compound & symmetry & case & theory & result \\
\hline
ordered Ca$_{0.5}$Sr$_{0.5}$AgP & P$\bar{3}$m1 & (01$\bar{1}$4) surface, from the bulk band edges & ML-hybrid DFT (HSE06) & ionisation energy 3.11 eV \\
LaZn$_{4}$Sn$_{12}$ & Im$\bar{3}$ & (100) surface & ML-DFT (r2SCAN) & surface formation energy 0.54 J m-2 \\